Estimated by a model fitted to DFT

With ML-estimated HSE, we obtain for a N–N defect pair (N(i)–N(i)) in monoclinic HfO2 an association energy (positive means attraction) for neutral defects of 1.87 eV. Calculations on Cr migration by the vacancy mechanism in SiC (F-43m) (3C, on Si's site, paired with a vacancy of Si, charge +1) with ML-estimated r²SCAN yield a migration barrier of 5.75 eV. With estimated r²SCAN, we obtain for Cl migration by the vacancy mechanism in ZrO2 (P42/nmc) (tetragonal, on O's site, paired with a vacancy of O, charge +3) a migration barrier of 1.41 eV. With ML-predicted HSE, we obtain for Re on Ga's site next to Si on N's site in wurtzite GaN (P63mc) (remark: shallow levels aren't counted) an acceptor level (-/0) below Ec of 0.14 eV. Calculations on a Si–Cu defect pair (Si(O)–Cu(i)) in antiferrodistortive TiSrO3 with estimated HSE (remark: shallow levels aren't counted) yield a transition level (+/3+) above Ev of 2.27 eV. With ML-estimated HSE, we obtain for a Cd–Zn defect pair (CdAl–ZnAl) in theta-Al2O3 an association energy (positive means attraction) for EF at midgap of -0.52 eV. Calculations on a Si–K defect pair (Si(Ca)–K(i)) in α-CaF2 with surrogate HSE (remark: shallow levels aren't counted) yield a transition level (-/+) above Ev of 7.87 eV. Calculations on vacancy-mediated Mg diffusion on the Nb sublattice in bcc Nb (No. 229) with surrogate r²SCAN yield a migration barrier of 0.9 eV. Calculations on a Sb–H defect pair (Sb(Hf)–H(i)) in ordered Hf0.5Zr0.5O2 (No. 7) (an ordered alloy) with surrogate HSE yield an association energy (positive means attraction) for Fermi level at the host's own trapped hole's level of -0.07 eV. With ML-estimated HSE, we obtain for Sc on Si's site next to interstitial N in diamond cubic Si (Fd-3m) an association energy (positive means attraction) for neutral defects of 1.68 eV. With surrogate HSE, we obtain for a Cu–Na defect pair (Cu(i)–Na(i)) in α-quartz SiO2 (No. 154) an association energy (positive means attraction) for EF at midgap of -0.97 eV. Calculations on a Cu–Co defect pair (Cu(Ga)–Co(i)) in β-Ga2O3 with surrogate HSE (remark: shallow levels aren't counted) yield an acceptor ionization energy (-/0) of 3.38 eV. With surrogate HSE, we obtain for a Be–Cl defect pair (Be(Ge)–Cl(i)) in rutile GeO2 (No. 136) (remark: shallow levels aren't counted) a donor level (0/+) above Ev of 0.85 eV. With surrogate HSE, we obtain for a Sb–Zn defect pair (SbIn–ZnIn) in bixbyite In2O3 (No. 206) an association energy (positive means attraction) for neutral defects of 2.71 eV. Calculations on interstitial Y diffusion in zinc-blende GaAs (No. 216) (charge state +1) with ML-estimated r²SCAN yield a migration barrier of 1.47 eV. Calculations on As on Zn's site next to a vacancy of O in wurtzite ZnO (P63mc) with ML-HSE yield an association energy (positive means attraction) for As(Zn)^{2+} + V(O)^{0} -> (As(Zn)-V(O))^{2+} of 0.74 eV.